At the ML-r²SCAN level, the monoclinic Fe3Zn3V2La9(10-1) surface (space group #5) shows a work function of 2.66 eV.